Estimates, from a fitted model

ML-estimated band-gap energy [eV]
MnP₁.₉₆V₀.₀₄O₆ 4.4
Zn₁.₆Ni₂.₄O₃ (zinc nickel oxide) 2.0
CdSn₃C₆S₆N₆Cl₂ 3.2
Rb₃Tl₂Br₉ (rubidium thallium bromide) [No. 167] 2.1
Mn₀.₇₂Al₀.₂₈CuO₂ (manganese aluminum copper oxide) 2.1
Zn₀.₀₅Hg₀.₉₅S (zinc mercury sulfide) 1.3
In₀.₉Ga₀.₁As₀.₃P₀.₇ 1.2
AlBiSeO₆ 3.8